Neural-network predictions for real and hypothetical materials (not first-principles results):

LiLa2TaO6 [P21/c]; ML-GW (G0W0@r²SCAN); estimated smallest direct gap including spin–orbit coupling (SOC): 6.46 eV
Sr₄V₃Si₅ [P-6m2, No. 187]; ML-r2SCAN; colour parameter L*: 71.5
Mg₂Ta₂AgRuO₁₁ [P-1, No. 2]; ML-r2SCAN; Weiss temperature θW: -132 K
Mg₄Sc₈Zn₄Pt₂Rh₃ [P1, No. 1]; ML-r2SCAN; reflectivity (633 nm): 57.6 %
TlTiHg₂Se₂S₂ [I-4m2, No. 119]; ML-r2SCAN; Young's modulus: 22.6 GPa
RbAsSeS [Cc, No. 9]; ML-r²SCAN+rVV10; electron m* (∥ c): 0.68 mₑ
Tb6MgSi2S14 [Cmme]; ML-r²SCAN shifted to the HSE06 gap; linear absorption coefficient (direct transitions, 589 nm): 0.0 per μm
Cr₅TaP₆ [C2/m, No. 12]; ML-r2SCAN; unscreened Drude plasma energy: 2.23 eV
MgFeCr₄Se₈ [F-43m, No. 216]; ML-r²SCAN shifted to the HSE06 gap; ideal PCE at 0.5 μm absorber thickness (direct transitions only): 21.9 %
NaCaF3 [Pnma]; ML-r2SCAN; ΔE to next CB: 1.73 eV
Cs₃KMo₂O₈ [C2/m, No. 12]; ML-r2SCAN; vibrational Helmholtz energy A_vib at 50 K: 51.3 meV atom⁻¹
K3GaSe3 [P21/c]; ML-r2SCAN; r2SCAN gap without SOC: 2.85 eV
CsYS₂ [R-3m, No. 166]; ML-r²SCAN+rVV10; largest phonon frequency in the Brillouin zone: 308 cm⁻¹
MgSSe (62.5% Se)/InAlP (68.75% In) heterojunction on a (001) InP substrate; ML-HSE06+SOC; estimated band gap Eg of the second layer: 1.89 eV
TcAs₄ [Cc, No. 9]; ML-r²SCAN+rVV10 shifted to the HSE06 gap; static electronic birefringence: 0.246
Mg₄PdAg₃ [P4/mmm, No. 123]; ML-r2SCAN; 400–700 nm absorption cross section per volume of a sphere in water in the small-particle limit: 19.2 μm²/μm³
Mn₁₀Si₇Mo₅O₁₄ [P6₃/m, No. 176]; ML-HSE06; estimated min. direct gap: 1.43 eV
EuAlN [P4/nmm]; ML-r2SCAN; site magnetic moment (max.): 6.8 μ_B
V(110) [Im-3m] on top of CrGeTe₃(0001) [R-3]; ML-r²SCAN+rVV10 with HSE06 band edges (remark: this method failed a lab check); EF − Ev at the interface: 0.46 eV
AgScHfS₄ [Imma, No. 74]; ML-r²SCAN shifted to the HSE06 gap; optical absorption edge at 1 μm⁻¹ (direct transitions only): 1.76 eV
LaY₂Cu₉ [P6₃/mmc, No. 194]; ML-r2SCAN; D(EF): 0.63 per eV per atom
Hf₂TiSe₄ [C2/m, No. 12]; ML-r2SCAN; Drude plasma energy (maximum over directions): 2.32 eV
Hf₂SbN [Cmcm, No. 63]; ML-r2SCAN; lowest principal unscreened plasma frequency: 2.75 eV
Ti₄GeTe₈ [F-43m, No. 216]; ML-r2SCAN; estimated band gap with SOC: 0.00 eV